ML estimates for real and hypothetical materials (not simulated directly)

Cd8Zn3TcTe12 (C2/m) by ML-r²SCAN+rVV10 -> shear modulus 14 GPa
tetragonal F4 K2 Mg1 (I4/mmm) by ML-r²SCAN+U and HSE06 -> static dielectric constant 6.1